About these data: all values are estimated by a machine-learned model of the named method and are neither calculated nor measured. Some random noise has been added.

Surrogate HSE06 | a pair of adjacent defects in monolayer MoSe2 comprising an extra Cr atom on the monolayer and the Bi_Mo substitutional defect | neutral-pair binding energy (positive when the pair is more stable than its separate neutral parts) | 2.82 eV
The short answer is that the surrogate r2SCAN bulk-to-interface transfer energy (dopant energy at the best interface site minus that in the semiconductor) for the Ca5Ge3 (relaxed from COD 1525750)/Si(001) heterointerface hosting Pd at an interstitial site (remark: an idealized interface) is -1.3 eV.
At the surrogate HSE06 level, the binding energy (cost of moving the two defects far apart, all species neutral) for zinc-blende InP containing Cu on the In sublattice and interstitial W as nearest neighbours is 2.1 eV.
In the case of the first-neighbour pair formed by one Sr atom in place of a host In atom and the V_P defect in zinc-blende InP, the complex binding energy (sum of the two neutral formation energies minus that of the neutral pair) from surrogate HSE06 is 2.68 eV.
The surrogate HSE06 result for the binding energy (separated minus paired, all defects neutral) of silicon containing a single Al atom replacing Si and Zr on the Si sublattice as nearest neighbours is 0.5 eV.
Going by surrogate r2SCAN+rVV10, the relaxed work of separation (cost per unit area of detaching the film, with the impurity on the more favourable face) for Cu(001)/TaN-ended Ta2N(-12-11) (ε-Fe2N structure) with a sheet density of 1.2e15 N atoms per cm² between film and substrate (remark: this method has passed no lab check, and failed one on pairs that react) should be 1.78 J/m².
The entry for the Ta_Ge substitutional defect and a single Si vacancy on neighbouring sites in SiGe records the surrogate HSE06 pairing energy (isolated neutral defects minus neutral pair, positive if bound) as 2.6 eV.
In this work, the complex binding energy (sum of the two neutral formation energies minus that of the neutral pair) for Cu on the Mo sublattice and the Sr_Mo substitutional defect in adjacent positions in the monolayer MoSe2 lattice at the surrogate HSE06 level is 1.10 eV.
The value we adopt for the surrogate HSE06 pair binding energy (neutral charge states, negative if unbound) of an interstitial Nb atom as a nearest neighbour of an extra Al atom between lattice sites in InP (F-43m) is 0.8 eV.
If surrogate HSE06 is used for Mo at an interstitial site bound to a dopant-vacancy complex of composition S3V in germanium, the resulting neutral-interstitial binding energy is 1.9 eV.
System: the Li_Si substitutional defect next to O at an interstitial site in SiGe (F-43m); functional: surrogate HSE06; pair binding energy (neutral charge states, negative if unbound): 1.3 eV.
For reference, the surrogate r2SCAN best-site segregation energy for As on the Si sublattice at the interface that Si(110) forms with Ti3Ir (remark: an idealized interface) is about -1.0 eV.
The table lists the surrogate r2SCAN segregation energy per dopant atom for interstitial Ti placed at the ScGe (CrB type)-on-Ge(111) interface (remark: an idealized interface) as about -2.3 eV.
For substitutional Mg on the Ge site at the junction of Pt2Ge (Fe2P type) and Ge(111) (remark: an idealized interface), we find the surrogate r2SCAN interface segregation energy (lowest-energy interface site minus semiconductor bulk site) to be -2.2 eV.
